Task: estimate the ML-r2SCAN meta-GGA result for ordered Ba2Ta0.5Nb0.5S3O (Pmmm).
Answer: phonon contribution to the Helmholtz free energy (T = 100 K) 31 meV atom⁻¹

Task: estimate the ML-r2SCAN meta-GGA result for Ta2PtN2 (P4/mbm).
Answer: phonon contribution to the Helmholtz free energy (T = 100 K) 52 meV atom⁻¹

Q: What does ML-r2SCAN meta-GGA give for Au3PO4 (C2)?
A: The phonon contribution to the Helmholtz free energy (T = 100 K) is 62 meV atom⁻¹.

Task: estimate the ML-r2SCAN meta-GGA result for AgOCN (Pnnm).
Answer: phonon contribution to the Helmholtz free energy (T = 100 K) 85 meV atom⁻¹

Q: What does ML-r2SCAN+rVV10 give for As2O6S (P21212)?
A: The phonon contribution to the Helmholtz free energy (T = 100 K) is 80 meV atom⁻¹.

Q: What does ML-r2SCAN+U give for Be2Na3AsO6 (P1)?
A: The phonon contribution to the Helmholtz free energy (T = 100 K) is 79 meV atom⁻¹.

Task: estimate the ML-r2SCAN+rVV10 result for SrLaAgTe2S (P312).
Answer: phonon contribution to the Helmholtz free energy (T = 100 K) 13 meV atom⁻¹

Q: What does ML-r2SCAN meta-GGA give for SrCd(SO4)2 (P-1)?
A: The phonon contribution to the Helmholtz free energy (T = 100 K) is 85 meV atom⁻¹.

Task: estimate the ML-r2SCAN+rVV10 result for SrTeF (C2/m).
Answer: phonon contribution to the Helmholtz free energy (T = 100 K) 21 meV atom⁻¹

Q: What does ML-r2SCAN+U give for VSnMg2O6 (P1)?
A: The phonon contribution to the Helmholtz free energy (T = 100 K) is 72 meV atom⁻¹.

Task: estimate the ML-r2SCAN meta-GGA result for barium silicide (BaSi2) (Pnma).
Answer: phonon contribution to the Helmholtz free energy (T = 100 K) 30 meV atom⁻¹

Task: estimate the ML-r2SCAN meta-GGA result for Hg2FeTa2 (P4/mbm).
Answer: phonon contribution to the Helmholtz free energy (T = 100 K) 15 meV atom⁻¹

Task: estimate the ML-r2SCAN meta-GGA result for AuZn3Si6 (R-3m).
Answer: phonon contribution to the Helmholtz free energy (T = 100 K) 38 meV atom⁻¹

Q: What does ML-r2SCAN+U give for HoCoO3 (Pnma)?
A: The phonon contribution to the Helmholtz free energy (T = 100 K) is 69 meV atom⁻¹.

Task: estimate the ML-r2SCAN meta-GGA result for GdCaSb (I4/mmm).
Answer: phonon contribution to the Helmholtz free energy (T = 100 K) 14 meV atom⁻¹

Task: estimate the ML-r2SCAN meta-GGA result for RbB3O3 (C2/m).
Answer: phonon contribution to the Helmholtz free energy (T = 100 K) 107 meV atom⁻¹

Task: estimate the ML-r2SCAN meta-GGA result for Cu15RhSe4S8 (Imm2).
Answer: phonon contribution to the Helmholtz free energy (T = 100 K) 27 meV atom⁻¹

Q: What does ML-r2SCAN+rVV10 give for MnSb2S4 (R-3m)?
A: The phonon contribution to the Helmholtz free energy (T = 100 K) is 25 meV atom⁻¹.

Task: estimate the ML-r2SCAN meta-GGA result for ReGd2C2 (Pnma).
Answer: phonon contribution to the Helmholtz free energy (T = 100 K) 48 meV atom⁻¹

Q: What does ML-r2SCAN meta-GGA give for Ga2Ba9BN9 (P21)?
A: The phonon contribution to the Helmholtz free energy (T = 100 K) is 43 meV atom⁻¹.

Q: What does ML-r2SCAN meta-GGA give for Nd3SmPa4O16 (P-4m2)?
A: The phonon contribution to the Helmholtz free energy (T = 100 K) is 56 meV atom⁻¹.

Q: What does ML-r2SCAN meta-GGA give for Ca4TaN4 (P-1)?
A: The phonon contribution to the Helmholtz free energy (T = 100 K) is 55 meV atom⁻¹.

Q: What does ML-r2SCAN meta-GGA give for Al2NbSr3KO9 (P-1)?
A: The phonon contribution to the Helmholtz free energy (T = 100 K) is 62 meV atom⁻¹.

Task: estimate the ML-r2SCAN meta-GGA result for Ga2In14LaBa3 (P-4m2).
Answer: phonon contribution to the Helmholtz free energy (T = 100 K) 6 meV atom⁻¹

Task: estimate the ML-r2SCAN+rVV10 result for Cs2SmBiSe4 (P21/c).
Answer: phonon contribution to the Helmholtz free energy (T = 100 K) 8 meV atom⁻¹

Task: estimate the ML-r2SCAN meta-GGA result for Pd3SnTa2CsS11 (Pbam).
Answer: phonon contribution to the Helmholtz free energy (T = 100 K) 35 meV atom⁻¹

Q: What does ML-r2SCAN+rVV10 give for MnMgCuGeSe4 (I-4)?
A: The phonon contribution to the Helmholtz free energy (T = 100 K) is 21 meV atom⁻¹.

Q: What does ML-r2SCAN+U give for Ni9CaO10 (P4/mmm)?
A: The phonon contribution to the Helmholtz free energy (T = 100 K) is 60 meV atom⁻¹.

Task: estimate the ML-r2SCAN+rVV10 result for HgSb3OH4Cl2 (P-1).
Answer: phonon contribution to the Helmholtz free energy (T = 100 K) 105 meV atom⁻¹

Q: What does ML-r2SCAN meta-GGA give for Ni2PrB2N (I4/mmm)?
A: The phonon contribution to the Helmholtz free energy (T = 100 K) is 64 meV atom⁻¹.

Q: What does ML-r2SCAN meta-GGA give for Hf2Ge (I4/mcm)?
A: The phonon contribution to the Helmholtz free energy (T = 100 K) is 23 meV atom⁻¹.

Q: What does ML-r2SCAN meta-GGA give for Bi5InO6(NO3)4F2 (P2)?
A: The phonon contribution to the Helmholtz free energy (T = 100 K) is 77 meV atom⁻¹.